Predictions of a model fitted to DFT for known or invented materials (not simulated directly):

When amorphous Si64Sc22La14 oxynitride with 17% N is calculated with ML-HSE06 (remark: a learned potential made the glass), the predicted bandgap with tail states is 4.67 eV.
We ran ML-r2SCAN+rVV10 on single-layer ZrSe3 supported on VN (100) and found that its unrelaxed interfacial cleavage energy is 1.05 J m-2.
When the S_F defect in Li4ZrF8 (Pnma) is calculated with ML-r2SCAN with HSE06 band edges (remark: further charges may be stable), the acceptor ionization energy (0/-1) is 4.95 eV.
When Si3Se4S2O18 (R3) is calculated with ML-r2SCAN, the electronic dielectric constant is 2.96.